Properties predicted by machine learning for known or invented materials.

crystal; space group; theory; remark; result
Cs2KCoCl6; Immm, orthorhombic; ML-HSE06; -; estimated band gap 2.25 eV
C6H10N8O12Sr; C2/c, monoclinic; ML-r²SCAN+rVV10; -; estimated band gap 2.43 eV
NiZr4Te8; P-3m1, trigonal; ML-r2SCAN; -; rigidity modulus 28.2 GPa
non-crystalline Ga0.02As0.22S0.76; -; ML-r²SCAN with HSE06's shift; "a learned potential made the glass; this method failed a lab check"; estimated Tauc gap 2.17 eV
FeNi4; P2/m, monoclinic; ML-r2SCAN; -; ω_p 6.40 eV
NaAg3HfS4; P-43m, cubic; ML-r2SCAN; -; rigidity modulus 10.0 GPa
La4Bi2BPbW; Cmcm, orthorhombic; ML-r2SCAN; -; bulk modulus B 55 GPa
La2SiO4Se; Pbcm, orthorhombic; ML-r2SCAN; -; effective mass of a hole (m*_h) 1.15 m_e